Machine-learning estimates, not calculations

Compound & Symmetry & Case & Theory & Remark & Result \\
\hline
wurtzite GaN & P63mc & Ba on Ga's site next to interstitial Cl & ML-predicted hybrid DFT (HSE06) & shallow levels aren't counted & transition level above valence band (0/-1) 2.86 eV \\
diamond-cubic Ge & Fd-3m & interstitial Ge next to interstitial Li & ML-predicted hybrid DFT (HSE06) & shallow levels aren't counted & transition level above valence band (+1/-1) 0.71 eV \\
m-ZrO$_{2}$ & - & $\mathrm{Zn_{Zr}}$–$\mathrm{Ca_{Zr}}$ pair & ML-hybrid DFT (HSE06) & shallow levels aren't counted & transition level above valence band (-1/-2) 1.28 eV \\
α-Al$_{2}$O$_{3}$ & #167 & $\mathrm{v_{O}}$–$\mathrm{B_{Al}}$ pair & ML-estimated hybrid DFT (HSE06) & shallow levels aren't counted & transition level above valence band (0/-1) 6.9 eV \\
diamond cubic Si & - & $\mathrm{P_{Si}}$–$\mathrm{C_{Si}}$ pair & ML-hybrid DFT (HSE06) & shallow levels aren't counted & transition level above valence band (0/-1) 0.89 eV \\
zinc-blende SiGe & #216 & $\mathrm{F_{i}}$–$\mathrm{Pt_{Si}}$ pair, an ordered alloy & ML-hybrid DFT (HSE06) & shallow levels aren't counted & transition level above valence band (0/-1) 0.43 eV \\
4H-SiC & - & $\mathrm{W_{C}}$–$\mathrm{Te_{C}}$ pair & ML-hybrid DFT (HSE06) & shallow levels aren't counted & transition level above valence band (+1/0) 2.42 eV \\
beta-Si$_{3}$N$_{4}$ & - & $\mathrm{Si_{i}}$–$\mathrm{As_{Si}}$ pair & surrogate hybrid DFT (HSE06) & shallow levels aren't counted & transition level above valence band (-2/-3) 5.32 eV \\
o-HfO$_{2}$ & #29 & $\mathrm{W_{Hf}}$–$\mathrm{Ta_{Hf}}$ pair & ML-hybrid DFT (HSE06) & shallow levels aren't counted & transition level above valence band (-3/-4) 5.45 eV \\
α-quartz SiO2 & P3221 & Be on Si's site next to Mg on Si's site & estimated hybrid DFT (HSE06) & shallow levels aren't counted & transition level above valence band (-3/-4) 5.02 eV \\
wurtzite BeO & P63mc & B on Be's site next to Cu on Be's site & ML-predicted hybrid DFT (HSE06) & shallow levels aren't counted & transition level above valence band (0/-2) 7.83 eV \\
rhombohedral LaAlO3 & R-3c & C on O's site next to Si on Al's site & surrogate hybrid DFT (HSE06) & shallow levels aren't counted & transition level above valence band (+1/0) 2.77 eV \\
β-Ga$_{2}$O$_{3}$ & - & $\mathrm{O_{i}}$–$\mathrm{Ta_{Ga}}$ pair & ML-predicted hybrid DFT (HSE06) & shallow levels aren't counted & transition level above valence band (+2/0) 2.03 eV \\
bixbyite In$_{2}$O$_{3}$ & - & $\mathrm{Cu_{i}}$–$\mathrm{Nb_{In}}$ pair & estimated hybrid DFT (HSE06) & shallow levels aren't counted & transition level above valence band (+2/+1) 2.44 eV \\
HfZrO$_{4}$ & #7 & $\mathrm{Zn_{Hf}}$–$\mathrm{As_{Hf}}$ pair, an ordered alloy & ML-estimated hybrid DFT (HSE06) & shallow levels aren't counted & transition level above valence band (-3/-5) 5.04 eV \\
zinc-blende GaAs & #216 & $\mathrm{Mn_{i}}$–$\mathrm{Sc_{Ga}}$ pair & estimated hybrid DFT (HSE06) & shallow levels aren't counted & transition level above valence band (+1/0) 0.89 eV \\